{"compound": "Ba2Ca3PdSe2O14", "space_group": "P-1, no. 2", "system": "at 300 K", "method": "ML-r2SCAN meta-GGA", "κ-weighted median phonon relaxation time [ps]": 6}
{"compound": "LaNiIn5", "space_group": "P4/mmm, no. 123", "method": "ML-r2SCAN meta-GGA", "minimum plasma frequency [eV]": 4.3}
{"compound": "BaNi2Zn9", "space_group": "I41/amd, no. 141", "method": "ML-r2SCAN meta-GGA", "elastic modulus c66 [GPa]": 33}
{"compound": "LiTlTcBr6", "space_group": "P-31c, no. 163", "method": "ML-r2SCAN+rVV10", "magnetic moment [Bohr magnetons per atom]": 0.00}
{"compound": "CaCo(PO3)2", "space_group": "C2/c, no. 15", "method": "ML-HSE06 hybrid DFT", "real part of the refractive index": 1.7}
{"compound": "K8Al2O7", "space_group": "P21/c", "method": "ML-r2SCAN meta-GGA", "lattice vibrational free energy at 298 K [meV/atom]": 8}
{"compound": "SrPd6Sn", "space_group": "P-6m2", "method": "ML-r2SCAN meta-GGA", "ε2 at 1.5 eV excluding the intraband (Drude) term": 27}
{"compound": "GeV4O4S4", "space_group": "C2, no. 5", "method": "ML-r2SCAN shifted to the HSE06 gap", "direct absorption coefficient at 589 nm [per μm]": 9}
{"compound": "P4132 Ta3Al2C(100) on Fm-3m KI(100)", "method": "ML-r2SCAN+rVV10", "interfacial dipole energy [eV]": 1.7}
{"compound": "MnTaTe4", "space_group": "P21/m", "method": "ML-r2SCAN meta-GGA", "ratio of absorption cross-section to particle volume for a small sphere suspended in water at wavelengths of 400 to 700 nm [μm²/μm³]": 14}
{"compound": "TlLaHg2Cl8", "space_group": "P-1", "method": "ML-r2SCAN+rVV10", "estimated direct gap Eg^dir [eV]": 3.2}
{"compound": "a-Mg87N13 (density 2.364 g/cm³)", "method": "ML-r2SCAN+rVV10", "remark": "a learned potential made the glass; the potential biases the coordination", "mean coordination": 7}
{"compound": "Pb2(PB4)(P2B7)", "space_group": "P-1, no. 2", "method": "ML-r2SCAN+U shifted to the HSE06 gap", "estimated absorption onset energy minus bandgap [eV]": 0.64}
{"compound": "ScTi2AlC", "space_group": "P-62m, no. 189", "method": "ML-r2SCAN meta-GGA", "remark": "probably metallic, and in good metals electrons carry most of the heat", "minimal lattice thermal conductivity (k_min) [W/mK]": 1.7}
{"compound": "BiCu3Se3", "space_group": "R-3, no. 148", "method": "ML-r2SCAN meta-GGA", "ab-plane effective electron mass [mₑ]": 0.29}
{"compound": "LuBiO4", "space_group": "P4/nbm, no. 125", "method": "ML-r2SCAN+rVV10", "hole density-of-states effective mass [mₑ]": 8}